Machine-learning estimates, not calculations

According to ML-predicted r2SCAN+rVV10, the Ru4Si3(010)/Ca3VN3(010) interface (remark: this method failed a lab check: work of separation) has a work of separation of 1.34 J/m^2.

According to ML-predicted r2SCAN+rVV10, the silica(110) [I-42d]/beryllium fluoride (10-11) interface has a work of separation of 1.98 J/m^2.

At the ML-predicted r2SCAN+rVV10 level, the hafnium diboride (10-11)/NbRu(101) interface shows a work of separation of 5.22 J/m^2.

According to ML-predicted r2SCAN+rVV10, the tantalum arsenide (101)/calcium cyanamide (11-20) interface (remark: this method failed a lab check: work of separation) has a work of separation of 0.81 J/m^2.

At the ML-predicted r2SCAN+rVV10 level, P63/mmc V2AlC(10-10) on Pmn21 TaIrTe4(001) shows a work of separation of 0.81 J/m^2.

According to ML-predicted r2SCAN+rVV10, the zirconium digermanide (010)/lithium nitride (11-20) interface (remark: this method failed a lab check: work of separation) has a work of separation of 2.14 J/m^2.

At the ML-predicted r2SCAN+rVV10 level, the SrPd5(11-21)/Hf2Ge(112) interface shows a work of separation of 4.18 J/m^2.

According to ML-predicted r2SCAN+rVV10, Pnma Nb2C(100) on Pm-3m Ni3Ge(100) has a work of separation of 4.68 J/m^2.

At the ML-predicted r2SCAN+rVV10 level, the AlInN2(010) [wurtzite (10-10)]/indium niobate (010) interface shows a work of separation of 2.19 J/m^2.

According to ML-predicted r2SCAN+rVV10, the Sr2SnS4(100)/Rb2HgO2(101) interface has a work of separation of 0.75 J/m^2.

According to ML-predicted r2SCAN+rVV10, Cmc21 Ca3Ti2O7(100) on Fm-3m NaCl(100) has a work of separation of 0.97 J/m^2.

At the ML-predicted r2SCAN+rVV10 level, the tantalum diantimonide (001)/cobalt disilicide (111) interface shows a work of separation of 2.84 J/m^2.

At the ML-predicted r2SCAN+rVV10 level, the triiron aluminide (100)/lanthanum yttrium oxide (001) interface (remark: this method failed a lab check: work of separation) shows a work of separation of 1.64 J/m^2.

At the ML-predicted r2SCAN+rVV10 level, the Ta2Ni(110)/rubidium hydride (110) interface (remark: this method failed a lab check: work of separation) shows a work of separation of 1.58 J/m^2.

According to ML-predicted r2SCAN+rVV10, the osmium monosilicide (110)/potassium tantalate (110) interface has a work of separation of 1.57 J/m^2.

At the ML-predicted r2SCAN+rVV10 level, the zirconium digermanide (010)/beryllium sulfide (100) interface (remark: this method failed a lab check: work of separation) shows a work of separation of 1.35 J/m^2.